Task: estimate the ML-r²SCAN result for rhombohedral CsK₂Mg₃H₉ in R-3m.
Answer: conduction-band effective mass 0.45 m_0

Q: What does ML-r²SCAN give for La3BeCrS7 in P63?
A: The conduction-band effective mass is 4.4 m_0.

Q: What does ML-HSE06 + spin-orbit coupling give for monoclinic BiPTe₃ in P2₁/m?
A: The conduction-band effective mass is 0.231 m_0.

Q: What does ML-r²SCAN+rVV10 give for monoclinic C₈H₂O₄Cl₄ in P2₁/c?
A: The conduction-band effective mass is 4.3 m_0.

Q: What does ML-r²SCAN+rVV10 give for AcBrClF in R3m?
A: The conduction-band effective mass is 0.61 m_0.

Task: estimate the ML-r²SCAN+rVV10 result for tetragonal MnBe₇Sn₈Sb₁₆ in I-4.
Answer: conduction-band effective mass 0.35 m_0

Q: What does ML-r²SCAN+rVV10 give for monoclinic BiMg₂Se₃F in Pc?
A: The conduction-band effective mass is 0.35 m_0.

Task: estimate the ML-r²SCAN result for triclinic Cs₆AcRhC₆O₁₅ in P-1.
Answer: conduction-band effective mass 9.7 m_0